formula	space group	functional	remark	result
β-Al$_{0.75}$In$_{0.5}$Ga$_{0.75}$O$_3$/β-(Al$_x$Ga$_{1-x}$)$_2$O$_3$ (x = 0.75) heterojunction grown on β-Al$_{1.25}$In$_{0.25}$Ga$_{0.5}$O$_3$(001)	-	an ML model of a dielectric-dependent hybrid + spin-orbit coupling	this method failed a lab check	conduction band offset (β-Al$_{1.5}$Ga$_{0.5}$O$_3$ relative to β-Al$_{0.75}$In$_{0.5}$Ga$_{0.75}$O$_3$) 1.32 eV
EuCrAmSnTe6	F-43m	ML-HSE06	-	estimated energy gap 0.00 eV
AcNbO$_4$	I4$_1$/a	ML-r2SCAN	-	shear modulus μ 36.9 GPa
VInTeO6	P321	ML-HSE06	-	estimated energy gap 2.75 eV